Calculated results with some random noise added

Crystal	Space group	Case	Functional	Remark	Complex binding energy (> 0 is attractive) for n-type limit, EF = Ec [eV]
HfO2	Pca21, orthorhombic	Mg_Hf–Mg_Hf pair	approximate hybrid DFT (HSE06)	Mg_Hf–Mg_Hf(-4) may not be converged	-0.65